Estimated by a model fitted to DFT

Formula & Space group & Case & Theory & Remark & Result \\
\hline
baddeleyite (ZrO₂) & - & indium-for-zirconium substitution paired with vanadium at an interstitial site & surrogate hybrid DFT (HSE06) & - & binding energy (positive if they attract) (In_Zr(-1) + vanadium_i(+2) → In_Zr–vanadium_i(+1)) 0.75 eV \\
monoclinic HfO₂ & No. 14 & iodine-for-oxygen substitution paired with a tellurium-for-oxygen substitution & surrogate hybrid DFT (HSE06) & - & binding energy (positive if they attract) (between neutral defects) 0.9 eV \\
h-BN & - & chlorine-for-nitrogen substitution paired with a zirconium-for-boron substitution & estimated hybrid DFT (HSE06) & - & binding energy (positive if they attract) (Fermi level at mid-gap) 1.37 eV \\
theta-Al₂O₃ & - & iron-for-aluminum substitution paired with a gallium-for-aluminum substitution & ML-hybrid DFT (HSE06) & shallow levels aren't counted & transition level above valence band (+1/0) 0.82 eV \\
alpha-GaN & - & fluorine-for-nitrogen substitution paired with beryllium at an interstitial site & ML-predicted hybrid DFT (HSE06) & shallow levels aren't counted & transition level above valence band (+4/+2) 1.43 eV \\
SiC & No. 216 & tin–vacancy pair moving on the carbon sublattice, 3C, charge state 0 & ML-hybrid DFT (HSE06) & - & migration barrier 6.38 eV \\
zinc-blende InP & F-43m & As on In's site next to Mg on In's site & ML-estimated hybrid DFT (HSE06) & - & binding energy (positive if they attract) (As_In(0) + Mg_In(-1) → As_In–Mg_In(-1)) 0.12 eV \\
beta-Ga2O3 & C2/m & Ni on Ga's site next to interstitial N & ML-estimated hybrid DFT (HSE06) & - & binding energy (positive if they attract) (Ni_Ga(0) + N_i(+2) → Ni_Ga–N_i(+2)) 0.6 eV \\